Estimates, from a fitted model

For each compound: ML-estimated energy gap [eV]; ML-estimated static dielectric constant ε(0); ML-estimated Debye temperature θ_D [K]; ML-estimated electronic dielectric constant; ML-estimated formation enthalpy [eV/atom]
K2Zn(GeSe3)2 | 2.2 9.1 180 5.2 -0.80
La4CCl6O | 2.5 12.1 241 4.26 -2.62
Cr0.9P0.1O2 | 0.9 15.2 647 7.7 -2.19
Sr2CdMoO6 | 2.7 24.2 378 4.54 -2.49
KAsS2 | 2.2 10.6 188 4.59 -0.73
Pr2WO6 | 3.6 20.9 372 4.38 -3.19
GeCuAgHgS4 | 1.4 13.1 232 7.9 -0.34
N4Ag2O11 | 3.4 5.7 187 2.95 -0.20